Learned estimates of DFT results.

When amorphous Ta0.45Si0.4Y0.15O1.143N0.671 is calculated with ML-r2SCAN meta-GGA (remark: a learned potential made the glass), the estimated gap with tail states is 2.61 eV. When amorphous Ge6As6Se64S24 (at.%) is calculated with ML-HSE06 hybrid DFT (remark: a learned potential made the glass), the estimated Eg excluding tail states is 2.44 eV. We ran ML-HSE06 hybrid DFT on amorphous (SiO2)0.621(Ta2O5)0.283(Al2O3)0.097 (remark: a learned potential made the glass) and found that its estimated gap with tail states is 4.93 eV. We ran ML-HSE06 hybrid DFT on amorphous Si0.62Y0.38O0.943N0.578 (remark: a learned potential made the glass) and found that its estimated gap with tail states is 4.41 eV. When amorphous S85Ta15 oxide is calculated with ML-HSE06 hybrid DFT (remark: a learned potential made the glass), the estimated gap with tail states is 4.79 eV. When amorphous Sb11Ge2Te80Se7 is calculated with ML-r2SCAN+D3 (remark: a learned potential made the glass), the estimated Eg excluding tail states is 0.86 eV. We ran ML-HSE06 hybrid DFT on amorphous Al42Ti38S20 oxide (remark: a learned potential made the glass) and found that its estimated gap with tail states is 4.18 eV. When amorphous Te19Sb12Ga8Se61 is calculated with ML-HSE06 hybrid DFT (remark: a learned potential made the glass), the estimated Eg excluding tail states is 1.53 eV. When amorphous Si9As34Se34S23 (at.%) is calculated with ML-r2SCAN+D3 (remark: a learned potential made the glass), the estimated Eg excluding tail states is 1.95 eV. When amorphous Si24As17S59 (at.%) is calculated with ML-HSE06 hybrid DFT (remark: a learned potential made the glass), the estimated Eg excluding tail states is 3.24 eV. We ran ML-HSE06 hybrid DFT on amorphous Ga6Ge19Te75 (at.%) (remark: a learned potential made the glass) and found that its estimated Eg excluding tail states is 1.25 eV. When amorphous Ga16Ge10Si9Te65 (at.%) is calculated with ML-HSE06 hybrid DFT (remark: a learned potential made the glass), the estimated Eg excluding tail states is 1.46 eV. We ran ML-r2SCAN meta-GGA on amorphous (SiO2)0.919(Ta2O5)0.081 (remark: a learned potential made the glass) and found that its estimated gap with tail states is 4.47 eV. When amorphous Si47Y45Ta8 oxide is calculated with ML-r2SCAN meta-GGA (remark: a learned potential made the glass), the estimated gap with tail states is 4.36 eV. We ran ML-r2SCAN+D3 on amorphous As8Sb10Se59Te23 (remark: a learned potential made the glass) and found that its estimated Eg excluding tail states is 1.13 eV. We ran ML-r2SCAN+D3 on amorphous Ge23Sb19Si58 (remark: a learned potential made the glass) and found that its estimated Eg excluding tail states is 1.46 eV. When amorphous Ge28Si36Te10Se26 (at.%) is calculated with ML-HSE06 hybrid DFT (remark: a learned potential made the glass), the estimated Eg excluding tail states is 1.72 eV. We ran ML-r2SCAN meta-GGA on amorphous Si79Sc21 oxynitride with 11% N (remark: a learned potential made the glass) and found that its estimated gap with tail states is 3.65 eV. When amorphous Al0.59Si0.41O0.981N0.483 is calculated with ML-r2SCAN meta-GGA (remark: a learned potential made the glass), the estimated gap with tail states is 3.39 eV. When amorphous Al68Mg18Sb14 oxide is calculated with ML-r2SCAN meta-GGA (remark: a learned potential made the glass), the estimated gap with tail states is 3.41 eV. When amorphous Ga17S83 (at.%) is calculated with ML-r2SCAN+D3 (remark: a learned potential made the glass), the estimated Eg excluding tail states is 1.69 eV. We ran ML-r2SCAN meta-GGA on amorphous (MgO)0.47(SiO2)0.42(TiO2)0.11 (remark: a learned potential made the glass) and found that its estimated gap with tail states is 3.30 eV. We ran ML-HSE06 hybrid DFT on amorphous (Y2O3)0.491(Al2O3)0.396(SiO2)0.113 (remark: a learned potential made the glass) and found that its estimated gap with tail states is 5.21 eV. When amorphous Ge0.86Mg0.14O1.447N0.276 is calculated with ML-HSE06 hybrid DFT (remark: a learned potential made the glass), the estimated gap with tail states is 3.73 eV. We ran ML-HSE06 hybrid DFT on amorphous S56Ta44 oxide (remark: a learned potential made the glass) and found that its estimated gap with tail states is 4.54 eV. When amorphous (SiO2)0.562(Sc2O3)0.222(Al2O3)0.085(MgO)0.131 is calculated with ML-r2SCAN meta-GGA (remark: a learned potential made the glass), the estimated gap with tail states is 4.29 eV. We ran ML-HSE06 hybrid DFT on amorphous Sb20Si12Ge14Te26Se28 (remark: a learned potential made the glass) and found that its estimated Eg excluding tail states is 1.65 eV. We ran ML-HSE06 hybrid DFT on amorphous (SiO2)0.889(La2O3)0.058(MgO)0.053 (remark: a learned potential made the glass) and found that its estimated gap with tail states is 5.81 eV. When amorphous Ga19As18Sb7Se56 (at.%) is calculated with ML-r2SCAN+D3 (remark: a learned potential made the glass), the estimated Eg excluding tail states is 1.67 eV. When amorphous (SiO2)0.66(SrO)0.3(TiO2)0.04 is calculated with ML-HSE06 hybrid DFT (remark: a learned potential made the glass), the estimated gap with tail states is 4.83 eV. When amorphous (SiO2)0.925(Al2O3)0.075 is calculated with ML-r2SCAN meta-GGA (remark: a learned potential made the glass), the estimated gap with tail states is 5.09 eV. We ran ML-HSE06 hybrid DFT on amorphous Ga16Ge9Te63Se12 (at.%) (remark: a learned potential made the glass) and found that its estimated Eg excluding tail states is 1.37 eV.